Properties predicted by machine learning for real and hypothetical materials

* CoCa3Ge2(02-21) surface in R3m: ML-r2SCAN meta-GGA work function 2.80 eV
* BaThInP3 in Cmcm: ML-r2SCAN+rVV10 bulk modulus B 55 GPa
* SmMgPd in P-62m: ML-r2SCAN meta-GGA ρ(300 K) 62 uOhm cm
* NaCl-type TmN(100)/rhombohedral RbSmS2(0001): ML-r2SCAN+rVV10 (remark: this method failed a lab check) interfacial work of separation 0.22 J/m^2
* Sn(100) on top of PtCoO2(01−12): ML-r2SCAN+rVV10 (remark: this method failed a lab check) interfacial work of separation 1.55 J/m^2
* B1 MgO(100)/orthorhombic GeF2(011) interface, coincidence cell 2: ML-r2SCAN+rVV10 with HSE06 band edges valence band offset ΔE_v (positive if lower in GeF2) 0.37 eV
* LaCu2 contact on 4H-SiC(0001): ML-r2SCAN meta-GGA interfacial energy 1.25 J/m^2
* Ca2HgSe3 in P-3m1: ML-HSE06 hybrid DFT estimated VBM–CBM gap 1.61 eV